| Compound | Symmetry | Functional | Remark | Result |
|---|---|---|---|---|
| Fe4Co8Mg3P | R-3m | ML-r2SCAN meta-GGA | - | G-modulus 90 GPa |
| interface of β-Al0.5Ga1.5O3 with β-Al1.25Ga0.75O3, pseudomorphic on β-Ga2O3(001) | - | an ML model of a dielectric-dependent hybrid + SOC | this method failed a lab check | VBO (first layer relative to the second layer) 0.2 eV |